Within ML-r2SCAN shifted to the HSE06 gap, Cs₃NaW₂O₈ (P3̄m1) is found to have an optical birefringence at 589 nm of 0.03. Within ML-r2SCAN+rVV10 shifted to the HSE06 gap, CdAl₂Te₂S₂ (C2) is found to have an optical birefringence at 589 nm of 0.10.